Approximate values from a learned model (not first-principles results).

GaMnRb2F7 (space group P3121, trigonal) by ML-r2SCAN+U shifted to the HSE06 gap → birefringence at long wavelengths 0.0029
Cd6Mn6TiO20 (space group P-6m2, hexagonal) by ML-r2SCAN shifted to the HSE06 gap → birefringence at long wavelengths 0.076
NbTi2Ba4S9 (space group P321, trigonal) by ML-r2SCAN shifted to the HSE06 gap → birefringence at long wavelengths 0.60
UAg2O2Cl4 (space group P2221, orthorhombic) by ML-r2SCAN shifted to the HSE06 gap → birefringence at long wavelengths 0.074
BiCa4AsO (space group I4mm, tetragonal) by ML-r2SCAN shifted to the HSE06 gap+SOC → birefringence at long wavelengths 0.083
MnN2S2 (space group C2/m, monoclinic) by ML-r2SCAN+rVV10 shifted to the HSE06 gap → birefringence at long wavelengths 0.79
C10F11NO8Zn (space group P21, monoclinic) by ML-r2SCAN+rVV10 shifted to the HSE06 gap → birefringence at long wavelengths 0.179
CaCu3O13P3 (space group P21/m, monoclinic) by ML-r2SCAN shifted to the HSE06 gap+SOC → birefringence at long wavelengths 0.74
Y2SiI2 (space group R-3m, rhombohedral) by ML-r2SCAN+rVV10 shifted to the HSE06 gap → birefringence at long wavelengths 0.95
Bi2CdK3Rb (space group P63/mmc, hexagonal) by ML-r2SCAN+rVV10 shifted to the HSE06 gap → birefringence at long wavelengths 0.77
Rb2F3S6 (space group C2/c, monoclinic) by ML-r2SCAN shifted to the HSE06 gap → birefringence at long wavelengths 0.42
Ga2SrSi6Sb2Br10 (space group P-1, triclinic) by ML-r2SCAN+rVV10 shifted to the HSE06 gap → birefringence at long wavelengths 0.142
Na2TmWO8As (space group Ibca, orthorhombic) by ML-r2SCAN shifted to the HSE06 gap → birefringence at long wavelengths 0.040
PuSrLiSe3 (space group Pm, monoclinic) by ML-r2SCAN+rVV10 shifted to the HSE06 gap → birefringence at long wavelengths 0.130
SnWSi2O7 (space group C2, monoclinic) by ML-r2SCAN shifted to the HSE06 gap → birefringence at long wavelengths 0.102
V2Na2SeO3 (space group P3m1, trigonal) by ML-r2SCAN shifted to the HSE06 gap → birefringence at long wavelengths 0.52
Ba2CaTe3 (space group Fddd) by ML-r2SCAN+rVV10 shifted to the HSE06 gap → birefringence at long wavelengths 0.0036
Mg5Cd2SnPdO11 (space group Pmn21) by ML-r2SCAN shifted to the HSE06 gap → birefringence at long wavelengths 0.089
Pb8ZnB6O18 (space group R-3, rhombohedral) by ML-r2SCAN shifted to the HSE06 gap → birefringence at long wavelengths 0.035
AlInCo2Cl3F (space group P21) by ML-r2SCAN+rVV10 shifted to the HSE06 gap → birefringence at long wavelengths 0.28
Fe2Li4Si3O10 (space group P-1, triclinic) by ML-r2SCAN+U shifted to the HSE06 gap → birefringence at long wavelengths 0.0160
Ta3SeF7 (space group P3m1, trigonal) by ML-r2SCAN+rVV10 shifted to the HSE06 gap → birefringence at long wavelengths 0.37
C22H20N2O3 (space group P1, triclinic) by ML-r2SCAN+rVV10 shifted to the HSE06 gap → birefringence at long wavelengths 0.31
In4U2BaI8F6 (space group P312, trigonal) by ML-r2SCAN+rVV10 shifted to the HSE06 gap → birefringence at long wavelengths 0.070